Calculated results with some random noise added

cuprite red copper oxide, chlorine–zinc complex (Cl_O–Zn_Cu) by approximate HSE06 => charge-state transition level (0/+1) under the CBM 1.49 eV
wurtzite beryllium monoxide [P63mc], hydrogen interstitial defect by approximate HSE06 => charge-state transition level (-1/+1) referenced to the VBM 5.21 eV
alpha-gallium mononitride, fluorine–fluorine complex (F_i–F_i) by approximate HSE06 (remark: the host may rearrange around F_i–F_i(+2); a lower state of F_i–F_i(+2) may be missing; F_i can rearrange into a lower defect) => complex binding energy (positive = bound) for (F_i-F_i)•• from F_i• + F_i• 3.63 eV
beta-trisilicon tetranitride, carbon–oxygen complex (C_Si–O_i) by approximate HSE06 (remark: C_Si–O_i(0) can rearrange into a lower defect; C_Si–O_i can rearrange into a lower defect) => complex binding energy (positive = bound) for (C_Si-O_i)× from C_Si× + O_i× 1.53 eV
ZrO2 [P21/c], Sn migration by the interstitial mechanism, monoclinic, charge +4 by approximate r2SCAN => E_mig along [1 0 1] 2.57 eV
2H-WSe2 [P63/mmc], vacancy of W next to a vacancy of W by approximate HSE06 => complex binding energy (positive = bound) for E_F at the VBM 2.85 eV
wurtzite aluminium nitride [P63mc], lithium–hydrogen complex (Li_Al–H_i) by approximate HSE06 => charge-state transition level (-1/0) referenced to the VBM 1.4 eV
4H-carborundum, aluminum–phosphorus complex (Al_Si–P_C) by approximate HSE06 => complex binding energy (positive = bound) for (Al_Si-P_C)× from Al_Si′ + P_C• 0.53 eV
monoclinic hafnium(IV) oxide, yttrium–copper complex (Y_Hf–Cu_i) by approximate HSE06 => charge-state transition level (+1/+2) referenced to the VBM 0.91 eV
rutile germanium(IV) oxide, germanium–oxygen divacancy (V_Ge–V_O) by approximate HSE06 (remark: the host may rearrange around v_Ge–v_O(+1); v_Ge–v_O can rearrange into a lower defect) => charge-state transition level (-1/+1) referenced to the VBM 1.7 eV
2H-MoS2 [P63/mmc], Se on S's site next to Ti on Mo's site by approximate HSE06 => charge-state transition level (-1/0) referenced to the VBM 0.43 eV
diamond cubic Si [Fd-3m], As on Si's site next to Se on Si's site by approximate HSE06 (remark: at or just beyond a band edge in HSE06) => charge-state transition level (+1/+2) referenced to the VBM 0.17 eV
rhombohedral lanthanum aluminium oxide, interstitial carbon (C_i) diffusion, charge state +4 by approximate HSE06 => migration barrier within the (0 0 1) plane 1.64 eV
monoclinic gallium sesquioxide, carbon–magnesium complex (C_O–Mg_Ga) by approximate HSE06 => charge-state transition level (-2/-1) under the CBM 0.43 eV
alpha-Al2O3 [R-3c], C on O's site next to interstitial Cu by approximate HSE06 (remark: C_O–Cu_i(+4) may not be converged; the host may rearrange around C_O–Cu_i(+3); a level of C_O–Cu_i may be missing) => charge-state transition level (+3/+4) referenced to the VBM 2.39 eV
ordered Hf0.5Zr0.5O2 [Pc], tantalum–vacancy complex (Ta_Hf–V_Hf), compositionally ordered alloy by approximate HSE06 (remark: Ta_Hf–v_Hf(-4) may not be converged) => charge-state transition level (-4/-3) referenced to the VBM 5.54 eV
YOF [R-3m], Zr migration by the interstitial mechanism, rhombohedral, charge +2, unpaired electrons: 2 by approximate r2SCAN (remark: In r2SCAN the search met a form with two or more host atoms on other elements' sites, 4.4 eV under the path's top; If the spin changes on the way, to 0 unpaired electrons, the barrier in r2SCAN could be as low as 4.44 eV; If the spin changes on the way, to 0 unpaired electrons, the barrier in HSE06 could be as low as 4.43 eV) => migration barrier within the (0 0 1) plane 4.89 eV
cubic gallium monophosphide, nitrogen–sulfur complex (N_P–S_P) by approximate HSE06 (remark: the host may rearrange around N_P–S_P(-1)) => complex binding energy (positive = bound) for (N_P-S_P)′ from N_P× + S_P• + 2 e⁻ -0.06 eV
alpha-quartz silicon(IV) oxide, oxygen–oxygen complex (O_i–O_i) by approximate HSE06 => complex binding energy (positive = bound) for neutral pair from neutral constituents 2.31 eV
ZB gallium monoarsenide, boron–lithium complex (B_Ga–Li_i) by approximate HSE06 => complex binding energy (positive = bound) for neutral pair from neutral constituents 0.02 eV
hexagonal lanthanum sesquioxide, germanium–nitrogen complex (Ge_La–N_O) by approximate HSE06 (remark: the host may rearrange around N_O(+2)) => complex binding energy (positive = bound) for (Ge_La-N_O)••• from Ge_La• + N_O•• 1.15 eV
indium gallium zinc oxide (InGaZnO4) [P2/m], lithium–lithium complex (Li_Zn–Li_Zn), compositionally ordered alloy by approximate HSE06 => charge-state transition level (-2/-1) referenced to the VBM 1.23 eV
c-boron nitride, carbon–vacancy complex (C_B–V_B) by approximate HSE06 => charge-state transition level (0/+1) referenced to the VBM 1.1 eV
rutile tin(IV) oxide, zinc–hydrogen complex (Zn_Sn–H_i) by approximate HSE06 => charge-state transition level (-1/0) referenced to the VBM 0.54 eV